Estimates, from a fitted model

Columns: ML-estimated room-temperature resistivity [μΩ cm]; ML-estimated Debye temperature θ_D [kelvins]
Gd1 Ge1 Pt3 = 110, 228
Lu1 Si3 V1 = 110, 476
Si2.44Ni6P0.56 = 47, 404
NaCu0.985Ga0.015Si = 56, 343
Ta4Zn7P6 = 100, 343
YRu3Au2 = 69, 267
Ca2Pt3Pb5 = 51, 159
Cu1 Fe2 Se4 = 430, 234
Au5 Yb1 = 12, 173
Pt2Se2Tl = 79, 151
Li7 Si2 = 120, 503
Ge4 Rh4 V1 = 150, 348